BiMo on amorphous HfO2
functional: ML-DFT-r2SCAN
remark: a learned potential made the glass
W_sep (unrelaxed): 0.22 J/m²

interface between crystalline W3VC4 and Al2O3, interfacial oxygen 7 nm⁻²
functional: ML-DFT-r2SCAN
remark: a learned potential made the glass
W_sep (unrelaxed): 1.75 J/m²